Machine-learning estimates, not calculations

With ML-HSE06, we obtain for In on Zr's site next to Re on Zr's site in monoclinic ZrO2 (space group P21/c) (remark: shallow levels aren't counted) a (2+/+) double donor level above the valence band of 2.36 eV.